Estimated by a model fitted to DFT

Ir₂Si (001) with a Pd (100) overlayer by ML-predicted r2SCAN+rVV10 → work per unit area to separate the interface into two free surfaces 3.72 J m-2
Te₂O₅ (001) with a HfIr₃ (111) overlayer by ML-predicted r2SCAN+rVV10 (remark: this method failed a lab check: work of separation) → work per unit area to separate the interface into two free surfaces 1.9 J m-2